Surrogate-model predictions

{"compound": "TiO2", "system": "diffusing F interstitials carrying total charge +1, rutile", "method": "surrogate r2SCAN", "migration energy [eV]": 1.51}
{"compound": "ZnSe", "space_group": "F-43m", "system": "P hopping via vacancies, zinc-blende, on Se's site, paired with a vacancy of Se, charge -1", "method": "ML-HSE06", "diffusion barrier [eV]": 2.43}
{"compound": "wurtzite ZnO", "system": "interstitially diffusing Ti in the +3 charge state", "method": "ML-r2SCAN", "rate-limiting migration barrier [eV]": 1.19}
{"compound": "diamond", "system": "Ru in interstitial configuration carrying total charge +2", "method": "ML-HSE06", "migration barrier [eV]": 3.25}
{"compound": "polar orthorhombic HfO2", "system": "diffusing In interstitials with charge +1", "method": "ML-r2SCAN", "hopping barrier for long-range diffusion [eV]": 1.64}
{"compound": "InP", "system": "Cr atom at an interstitial site carrying total charge 0, zinc-blende", "method": "ML-predicted r2SCAN", "migration energy [eV]": 0.8}
{"compound": "wurtzite BeO", "system": "Hf_Be–V_Be complex, q = 0", "method": "estimated HSE06", "energy barrier for diffusion (excluding formation) [eV]": 2.51}
{"compound": "orthorhombic YF3", "system": "Au interstitial with charge -1", "method": "ML-r2SCAN", "diffusion barrier [eV]": 0.96}
{"compound": "SiC", "space_group": "F-43m", "system": "migration of interstitial Cr, 3C, charge +3", "method": "estimated r2SCAN", "hopping barrier for long-range diffusion [eV]": 3.38}
{"compound": "CaF2", "system": "interstitial S atom carrying total charge -2, fluorite-type", "method": "ML-estimated HSE06", "migration barrier [eV]": 1.01}
{"compound": "LaAlO3", "space_group": "R-3c", "system": "mobile interstitial Hf in charge state +2, rhombohedral", "method": "ML-HSE06", "energy barrier for diffusion (excluding formation) [eV]": 1.8}
{"compound": "GaAs", "space_group": "F-43m", "system": "interstitial hafnium diffusion, zinc-blende, charge +1", "method": "ML-predicted HSE06", "kinetic barrier to long-range diffusion [eV]": 2.06}
{"compound": "GeO2", "space_group": "P3121", "system": "P migration by the interstitial mechanism, α-quartz, charge +3", "method": "ML-estimated r2SCAN", "migration barrier [eV]": 1.53}
{"compound": "SiO2", "system": "Br on interstitial sites with charge +1, α-quartz", "method": "surrogate HSE06", "rate-limiting migration barrier [eV]": 0.65}
{"compound": "CoSi2", "space_group": "Fm-3m", "system": "Cr_Si with a neighbouring V_Si, fluorite-type", "method": "ML-predicted r2SCAN", "migration barrier [eV]": 1.8}
{"compound": "AlN", "space_group": "P63mc", "system": "Cl_N–V_N pair, q = +3, wurtzite", "method": "ML-predicted r2SCAN", "activation energy for migration [eV]": 4.5}